Cd4OS3 (Pmn2_1, orthorhombic), point defect Li_{Cd}, Δμ at the growth limit of lowest defect ΔHf by ML-r2SCAN with HSE06 band edges (remark: further charges may be stable) → ΔHf (EF = E_VBM + Eg/2) 1.5 eV
Ca3Si8P14 (P2_1/c, monoclinic), point defect Cr_{P}, Δμ at the growth limit of lowest defect ΔHf by ML-r2SCAN with HSE06 band edges (remark: further charges may be stable) → ΔHf (EF = E_VBM + Eg/2) 2.3 eV
Hf3ZrS8 (hafnium zirconium sulfide) (R-3m, rhombohedral), point defect Al_{Zr}, Δμ at the growth limit of lowest defect ΔHf by ML-r2SCAN+rVV10 with HSE06 band edges (remark: further charges may be stable) → ΔHf (EF = E_VBM + Eg/2) 1.0 eV
Li2TaNbO6 (lithium tantalum niobium oxide) (R3, rhombohedral), point defect Cl_{O}, Δμ at the growth limit of lowest defect ΔHf by ML-r2SCAN with HSE06 band edges (remark: further charges may be stable) → ΔHf (EF = E_VBM + Eg/2) 0.8 eV
Dy2OTe2 (P21/c), F on O's site, in the growth that favours it most by ML-r2SCAN with HSE06 band edges (remark: further charges may be stable) → ΔHf (EF = E_VBM + Eg/2) 0.0 eV
Ga2GeSe (I-42d, tetragonal), point defect Mn_{Ge}, Δμ at the growth limit of lowest defect ΔHf by ML-r2SCAN with HSE06 band edges (remark: further charges may be stable) → ΔHf (EF = E_VBM + Eg/2) 1.3 eV
Sr3AlSb3 (strontium aluminum antimonide) (Cmce, orthorhombic), point defect Y_{Sr}, Δμ at the growth limit of lowest defect ΔHf by ML-r2SCAN+rVV10 with HSE06 band edges (remark: further charges may be stable) → ΔHf (EF = E_VBM + Eg/2) 0.5 eV
Cd4Te3Se (Pmm2, orthorhombic), point defect N_{Se} by an ML model of the study of a defect (r2SCAN+rVV10, against HSE06's band edges, with one trapped carrier's self-interaction removed) (remark: further charges may be stable) → formation energy of the defect with the Fermi level at mid-gap, under growth conditions that favour it 2.7 eV
NaAlSeS (I2_12_12_1, orthorhombic), point defect Si_{Al}, Δμ at the growth limit of lowest defect ΔHf by ML-r2SCAN with HSE06 band edges (remark: further charges may be stable) → ΔHf (EF = E_VBM + Eg/2) 0.6 eV
AgAu(OH)2 (Pca21), interstitial Cu, in the growth that favours it most by ML-r2SCAN with HSE06 band edges (remark: further charges may be stable) → ΔHf (EF = E_VBM + Eg/2) 2.0 eV
Pb2Se5 (lead selenide) (P1, triclinic), point defect Na_{i} by an ML model of the study of a defect (r2SCAN+rVV10, against HSE06's band edges) (remark: further charges may be stable) → formation energy of the defect with the Fermi level at mid-gap, under growth conditions that favour it 0.5 eV
LiAlS2 (lithium aluminum sulfide) (I-42d, tetragonal), point defect I_{S}, Δμ at the growth limit of lowest defect ΔHf by ML-r2SCAN+rVV10 with HSE06 band edges (remark: further charges may be stable) → ΔHf (EF = E_VBM + Eg/2) 0.9 eV